Compound; Symmetry; System; Functional; Remark; Result
Y11Mg21Zn22Ag12Pt2; P-6m2; -; ML-DFT (r2SCAN); -; ħω_p 3.32 eV
GaBN2; P21; Ga on B's site; ML-hybrid DFT (HSE06); further charges may be stable; (1-/0) level relative to the valence band maximum 3.62 eV
RhSi on Ge(001); -; -; ML-r2SCAN with HSE06 band edges; this method failed a lab check; n-type Schottky barrier 0.64 eV
ZrRh; Cmcm, no. 63; -; ML-DFT (r2SCAN); -; estimated band gap Eg 0.00 eV
Tl₂TcCl₂F₄; C2/m, no. 12; -; ML-DFT (r2SCAN); -; E_form -1.93 eV atom⁻¹
PBiSe; P2₁/c, no. 14; -; ML-DFT (r2SCAN); -; estimated band gap Eg 0.33 eV
Zn in Mo at 600 K; -; -; ML-DFT (r2SCAN); -; free energy of grain boundary segregation -0.55 eV
Cs₃La₄Ce₂AsSe₁₂; C2/m, no. 12; -; ML-r2SCAN+rVV10; -; electron effective mass m* 21.1 mₑ
Mn6Fe2Co; P21/m; (101) surface; ML-DFT (r2SCAN); -; E_vac − EF 3.89 eV
Co₄Rh₂S₃O₆(112̄0) slab; R3̄c, no. 167; -; ML-RPBE; -; hydrogen adsorption energy calculated with the RPBE functional -0.52 eV
NiCoO₂; R3̄m, no. 166; -; ML-r2SCAN+U; -; E_form -1.16 eV atom⁻¹
AgHgAlTe₃; C222₁, no. 20; temperature: 300; ML-r2SCAN+rVV10; -; isotopically pure average lattice thermal conductivity at 300 K (r2SCAN, BTE) 0.53 W/m-K
Na₄Mg₃H₁₀(201) slab; Cmce, no. 64; from the bulk band edges; ML-hybrid DFT (HSE06); -; ionization potential (IP) 5.59 eV
interface of InP with MgSe₀.₇₅Te₀.₂₅, (110) orientation, at the in-plane lattice constant of InP; -; -; ML-HSE06 + SOC; this method failed a lab check; barrier height for holes going from InP to MgSe₀.₇₅Te₀.₂₅ 0.68 eV
amorphous Zr74Ga22Cr4 oxide; -; -; ML-DFT (r2SCAN); a learned potential made the glass; static dielectric constant ε0 20.8
ErAu/InGaP₂(001) Schottky contact; -; -; ML-r2SCAN with HSE06 band edges; "this method failed a lab check; 4f levels left out"; n-type Schottky barrier 0.49 eV